Estimates for ideal, clean interfaces

## NbRuSb(110) [F-43m]/GaP(110) [F-43m] junction
ML-predicted r2SCAN+rVV10 results
work of separation: 1.72 J/m²

## BaCu2Se2(101) [Pnma]/CaIn2P2(0001) [P63/mmc] junction
ML-predicted r2SCAN+rVV10 results
work of separation: 1.48 J/m²

## LaCu2(10-10) [P6/mmm]/ScAlN2(110) [Pmc21] [wurtzite (10-10)] junction
ML-predicted r2SCAN+rVV10 results
remark: this method failed a lab check: work of separation
work of separation: 1.9 J/m²

## LaMg3(100) [Fm-3m]/Co2Si(001) [Pnma] junction
ML-predicted r2SCAN+rVV10 results
work of separation: 3.15 J/m²

## Lu(10-11) [P63/mmc]/Zr3AlN(001) [Cmcm] junction
ML-predicted r2SCAN+rVV10 results
work of separation: 2.88 J/m²

## P4/nmm BiOCl(001) on Fd-3m ZnGa2O4(100)
ML-predicted r2SCAN+rVV10 results
work of separation: 0.44 J/m²

## Mo3Si(110) [Pm-3n]/Ni(111) [Fm-3m] junction
ML-predicted r2SCAN+rVV10 results
work of separation: 4.33 J/m²

## Cu(100) [Fm-3m]/HfSe3(001) [P21/m] junction
ML-predicted r2SCAN+rVV10 results
remark: this method failed a lab check: work of separation
work of separation: 1.36 J/m²

## Co(10-10) [P63/mmc]/SnO2(101) [P42/mnm] junction
ML-predicted r2SCAN+rVV10 results
remark: this method failed a lab check: work of separation
work of separation: 1.98 J/m²

## ZrSi2(010) [Cmcm]/Ta5N6(10-10) [P63/mcm] junction
ML-predicted r2SCAN+rVV10 results
work of separation: 4.6 J/m²

## BaSiN2(010) [Cmce]/LiO(11-20) [P63/mmc] junction
ML-predicted r2SCAN+rVV10 results
work of separation: 1.01 J/m²

## SmRh(111) [Pm-3m]/SrMg2Bi2(0001) [P-3m1] junction
ML-predicted r2SCAN+rVV10 results
remark: this method failed a lab check: work of separation
work of separation: 2.11 J/m²